Estimated by a model fitted to DFT

wurtzite GaN, Ca-on-Ga substitution next to the K-on-Ga substitution | estimated HSE06 (remark: shallow levels aren't counted) | transition level for 0/-1 relative to the VBM 0.96 eV
monoclinic HfO2, interstitial K atom and W on the Hf sublattice on neighbouring sites | estimated HSE06 (remark: shallow levels aren't counted) | position of the -2/-3 level above the VBM 5.56 eV
baddeleyite (ZrO2), Li interstitial and a single Cu interstitial on neighbouring sites | surrogate HSE06 (remark: shallow levels aren't counted) | energy of the +2/0 transition above the valence band top 4.34 eV
4H-SiC, Sn_C substitution beside boron in place of one silicon atom | estimated HSE06 (remark: shallow levels aren't counted) | thermodynamic +1/0 level above the valence band 0.95 eV
alpha-Al2O3 (R-3c), nearest-neighbour pair of Te at a site normally held by O and P substituting for Al | surrogate HSE06 (remark: shallow levels aren't counted) | transition level above valence band (0/-1) 6 eV